Estimates for ideal, clean interfaces

We ran estimated r2SCAN+rVV10 on TiSb₂(110)/Os(101̄0) and found that its work of separation is 3.82 J/m². When Pm-3m Ni3Si(100) on Pnma SrRuO3(010) is calculated with estimated r2SCAN+rVV10, the work of separation is 3.63 J/m².